Estimates, from a fitted model

Table. ML-estimated fundamental band gap [eV].
CsHfHgSe3 1.79
Sn0.9Ca0.1Se 0.81
Bi2Te2.4S0.6 0.25
Ba1.47Sn1.53O4 2.71
RbAgO0.9C0.1 2.10
Pbca I3Mn4P2 2.07
Na2Ge2S4.5Au0.5 2.47
Immm KSe6Zr2 1.09
P1 Ga2Pb0.95Zn0.05O4 3.72
K0.6Rb0.4GdF4 9.11
Li3.0888Na0.0312PO4 8.07
Zn0.82Cd0.18S 3.27
Rb1.7K0.3InAgBr6 2.54
Ag6BaKSbSe7 1.24
K0.94Rb0.06MgAs 1.29
F6K2Mn2Se 4.54
Na0.21Ag0.79F 3.07
P41212 Nd2Al5F21 10.74
Fe0.24Zn0.76S 2.56
K2VCu0.4Ag0.6S4 1.83
Ba2HSbSe5 1.64
R-3m ClEu2N 1.22
S6Sb2SiSn 1.66
HgAl0.15In1.85Se4 1.47